Properties predicted by machine learning (not simulated directly):

ML-r2SCAN predicts that Ti8P3InS4 (R-3m) has a spectral reflectance R(λ) at 450 nm of 43 %.
ML-r2SCAN gives Ni2SiP (Pbca) an elastic constant C33 of 268 GPa.
ML-r2SCAN gives Zn4PtBeLa2 (Amm2) an ε_2 at 1.5 eV excluding the intraband (Drude) term of 25.
ML-r2SCAN gives W3VAl3 (Pm) a heat capacity per unit mass at constant volume and 298 K of 0.23 kJ/(kg K).
ML-r2SCAN gives IrSrGe3 (I4mm) an elastic constant C13 of 67 GPa.
ML-r2SCAN gives Mn3Pd12Ti (P4/mmm) a −Re(ε)/Im(ε) at a wavelength of 633 nm of 0.1.
ML-r²SCAN shifted to the HSE06 gap predicts that MoAlS3 (R-3) has a static electronic birefringence of 0.25.
ML-r2SCAN predicts that LaSc5Te6 (C2/m) has a spectral reflectance R(λ) at 450 nm of 18 %.